Properties predicted by machine learning for materials that may not exist (not calculations).

ML-r2SCAN meta-GGA run on beta-W, Ti in dilute solid solution finished: heat of solution from its element = -0.39 eV